## monolayer hafnium diselenide supported on palladium(100)
ML-r2SCAN+rVV10 with HSE06 band edges results
remark: this method failed a lab check
electron barrier: 0.39 eV

## NaSbTe$_{2}$ in P$\bar{3}$m1, substitutional P on the Te site (P$_{\mathrm{Te}}$)
an ML model of the study of a defect (r2SCAN, against HSE06's band edges) results
remark: further charges may be stable
defect's formation energy in mid-gap, under the growth that favours it: 0.58 eV